{"formula": "GaCoAl3", "sg": "Pnma", "xc": "ML-r²SCAN", "plasma frequency [eV]": 3.9}
{"formula": "Bi2Si2O7", "sg": "C2/m", "xc": "ML-HSE06", "optical dielectric constant": 3.8}
{"formula": "HoRhSe(100) surface", "sg": "F-43m", "xc": "ML-r²SCAN", "surface energy per unit area [J/m2]": 1.0}
{"formula": "MgZn8(001) surface", "sg": "I4/mmm", "xc": "ML-r²SCAN", "workfunction [eV]": 4.1}